{"formula": "YTaB4", "sg": "Pbam", "case": "at 300 K", "xc": "ML-r2SCAN", "polycrystalline lattice thermal conductivity (100 nm grain size) [W/(m·K)]": 15.8}
{"formula": "Sr8Cu4TeAs4Se3", "sg": "P63/mmc", "case": "at 300 K", "xc": "ML-r2SCAN+rVV10", "polycrystalline lattice thermal conductivity (100 nm grain size) [W/(m·K)]": 1.95}